Machine-learning estimates, not calculations

compound	functional	remark	ideal work of separation [J/m^2]
film of TaN(100) [Fm-3m] on V3Sb(100) [Pm-3n]	ML-estimated r²SCAN+rVV10	-	3.1
film of WC(10-11) [P-6m2] on InBr(110) [Cmcm]	ML-estimated r²SCAN+rVV10	this method failed a lab check: work of separation	1.3
Fm-3m Pd(111) on Fm-3m Ag(110)	ML-estimated r²SCAN+rVV10	-	2.8
film of TiSb2(112) [I4/mcm] on PdCoO2(01-12) [R-3m]	ML-estimated r²SCAN+rVV10	-	1.9
film of PrH2(111) [Fm-3m] on Pt(111) [Fm-3m]	ML-estimated r²SCAN+rVV10	-	3.6
film of InTe(100) [Fm-3m] on TaRu(101) [P4/mmm]	ML-estimated r²SCAN+rVV10	-	2.1
film of Cs2SnCl6(111) [Fm-3m] on GaSe(0001) [P-6m2]	ML-estimated r²SCAN+rVV10	-	0.2
film of Re(0001) [P6_3/mmc] on W(100) [Im-3m]	ML-estimated r²SCAN+rVV10	-	5.8
Fm-3m Ca(110) on C2/m Hf2Te(001)	ML-estimated r²SCAN+rVV10	-	1.1
P6/mmm NdGa2(0001) on R-3m RbNdO2(10-14)	ML-estimated r²SCAN+rVV10	this method failed a lab check: work of separation	1
film of TaTe4(100) [P4/mcc] on LiGa(100) [Fd-3m]	ML-estimated r²SCAN+rVV10	-	1
R-3 CaSnO3(01-12) on P63/mmc MoSe2(0001)	ML-estimated r²SCAN+rVV10	-	0.4
film of ZrW2(110) [Fd-3m] on Gd2O3(110) [Ia-3]	ML-estimated r²SCAN+rVV10	this method failed a lab check: work of separation	2.8
film of MnPt(101) [P4/mmm] on Li2O(111) [Fm-3m]	ML-estimated r²SCAN+rVV10	this method failed a lab check: work of separation	1
film of Si(100) [Fd-3m] on SiGe(110) [F-43m]	ML-estimated r²SCAN+rVV10	-	2.7
film of Nb(110) [Im-3m] on Hf2Si(101) [I4/mcm]	ML-estimated r²SCAN+rVV10	-	3.8